Within ML-r²SCAN+rVV10, SiO2(101) [P41212] on top of rhombohedral ZrCl2(0001) (remark: this method failed a lab check) is found to have an interfacial work of separation of 0.4 J/m^2.

body-centered cubic Nb(110) on top of trigonal CaMg2N2(0001) was studied in ML-r²SCAN+rVV10 (remark: this method failed a lab check), where its interfacial work of separation equals 1.5 J/m^2.

rhombohedral Ba2NF(10-14) on top of tetragonal LaCuOS(101) was studied in ML-r²SCAN+rVV10 (remark: this method failed a lab check), where its interfacial work of separation equals 1.1 J/m^2.

Within ML-r²SCAN+rVV10, cubic NaCl(100) on top of tetragonal AlGaAs2(100) [zincblende (110)] (remark: this method failed a lab check) is found to have an interfacial work of separation of 0.3 J/m^2.

antifluorite K2Te(110) on top of tetragonal CuInS2(101) was studied in ML-r²SCAN+rVV10 (remark: this method failed a lab check), where its interfacial work of separation equals 0.7 J/m^2.

NaCl-type TbTe(100) on top of cubic C(111) was studied in ML-r²SCAN+rVV10 (remark: this method failed a lab check), where its interfacial work of separation equals 3.8 J/m^2.

Within ML-r²SCAN+rVV10, tetragonal NbAs(103) on top of cubic Ge(110) (remark: this method failed a lab check) is found to have an interfacial work of separation of 1.6 J/m^2.

orthorhombic Ba2ZnSb2(010) on top of tetragonal ZnSnAs2(101) was studied in ML-r²SCAN+rVV10 (remark: this method failed a lab check), where its interfacial work of separation equals 0.8 J/m^2.

Within ML-r²SCAN+rVV10, R-3m KLuS2(10-14) on P-3m1 Ge2As2Te5(0001) (remark: this method failed a lab check) is found to have an interfacial work of separation of 0.3 J/m^2.

Within ML-r²SCAN+rVV10, P6/mmm ScB2(11-20) on Pnma LaRhO3(110) (remark: this method failed a lab check) is found to have an interfacial work of separation of 4.1 J/m^2.

Within ML-r²SCAN+rVV10, orthorhombic BaZnF4(110) on top of orthorhombic GeS(100) (remark: this method failed a lab check) is found to have an interfacial work of separation of 0.4 J/m^2.

cubic LaS(100) on top of hexagonal CaP(10-10) was studied in ML-r²SCAN+rVV10 (remark: this method failed a lab check), where its interfacial work of separation equals 1.1 J/m^2.